Estimated by a model fitted to DFT

cubic BAs, Si_{B}–Mg_{B} complex by ML-estimated HSE06 -> binding energy (positive if they attract) (Fermi level at mid-gap) 0.39 eV
wurtzite AlN, vacancy-assisted diffusion of substitutional Sr on Al sites, charge state -4 by ML-estimated r2SCAN -> migration barrier 2.97 eV
diamond (C), Nᵢ–Al_{C} complex by ML-predicted HSE06 -> binding energy (positive if they attract) (Fermi level at the conduction band's bottom) -0.14 eV
zinc blende ZnS, interstitial Al (Alᵢ) diffusion, charge state +1 by estimated HSE06 -> migration barrier 1.04 eV
monoclinic HfO₂, Fᵢ–Cu_{Hf} complex by surrogate HSE06 -> binding energy (positive if they attract) (between neutral defects) 1.36 eV
monoclinic ZrO₂ [P2₁/c], Si_{Zr}–Lu_{Zr} complex by surrogate HSE06 -> binding energy (positive if they attract) (Lu_Zr(-1) + Si_Zr(-2) → Lu_Zr–Si_Zr(-3)) -0.14 eV
θ-Al₂O₃, Zr_{Al}–Ga_{Al} complex by surrogate HSE06 (remark: shallow levels aren't counted) -> transition level below conduction band (0/-1) 0.92 eV
4H-SiC [P63mc], Be on C's site next to Sc on Si's site by estimated HSE06 (remark: shallow levels aren't counted) -> transition level above valence band (-1/-2) 1.97 eV
zinc blende BN, F_{N}–C_{N} complex by ML-HSE06 -> binding energy (positive if they attract) (C_N(-1) + F_N(0) → C_N–F_N(-1)) 0.51 eV
2H-MoS₂, Cl_{S}–Ag_{Mo} complex by ML-predicted HSE06 -> binding energy (positive if they attract) (Ag_Mo(-2) + Cl_S(+1) → Ag_Mo–Cl_S(-1)) 1.63 eV
zinc blende ZnTe, interstitial vanadium diffusion, charge state +2 by surrogate HSE06 -> migration barrier 1.33 eV
zinc blende Si₀.₅Ge₀.₅, Siᵢ–S_{Ge} complex, alloy with ordered site occupancy by ML-predicted HSE06 -> binding energy (positive if they attract) (between neutral defects) 2.11 eV
MgO [Fm-3m], Sc on Mg's site next to interstitial Fe by ML-HSE06 -> binding energy (positive if they attract) (Sc_Mg(+1) + Fe_i(+2) → Sc_Mg–Fe_i(+3)) -0.94 eV
alpha-SnO, Beᵢ–F_{O} complex by ML-HSE06 -> binding energy (positive if they attract) (F_O(+1) + Be_i(+2) → F_O–Be_i(+3)) -0.41 eV
B4 ZnO, I_{O}–Ba_{Zn} complex by ML-HSE06 -> binding energy (positive if they attract) (Ba_Zn(0) + I_O(+2) + h⁺ → Ba_Zn–I_O(+3)) 0.36 eV
zinc blende GaSb, vacancy-assisted diffusion of substitutional Ag on Ga sites, charge state -1 by ML-estimated r2SCAN -> migration barrier 1.64 eV
bulk 2H-WS₂, interstitial Sc (Scᵢ) diffusion, charge state +3 by ML-r2SCAN -> migration barrier 1.3 eV
bixbyite In₂O₃ [Ia3̄], Oᵢ–Ca_{In} complex by ML-predicted HSE06 (remark: shallow levels aren't counted) -> transition level above valence band (+1/0) 1.24 eV
diamond cubic Si, Nᵢ–Liᵢ complex by ML-predicted HSE06 (remark: shallow levels aren't counted) -> transition level above valence band (+1/0) 0.17 eV
zinc blende CdTe, interstitial Pd (Pdᵢ) diffusion, charge state +1 by ML-r2SCAN -> migration barrier 0.31 eV
beta-Si₃N₄ [P6₃/m], Zn_{Si}–Sn_{Si} complex by ML-estimated HSE06 (remark: shallow levels aren't counted) -> transition level above valence band (-1/-2) 1.6 eV
wurtzite BeO, interstitial As (Asᵢ) diffusion, charge state +1 by estimated HSE06 -> migration barrier 1.24 eV
InGaZnO4 [P2/m], Ge on Zn's site next to P on Zn's site, an ordered alloy by ML-HSE06 -> binding energy (positive if they attract) (Ge_Zn(+2) + P_Zn(+1) + 2 e⁻ → Ge_Zn–P_Zn(+1)) -0.31 eV
rutile SnO₂ [P4₂/mnm], In_{Sn}–In_{Sn} complex by ML-predicted HSE06 -> binding energy (positive if they attract) (between neutral defects) 0.73 eV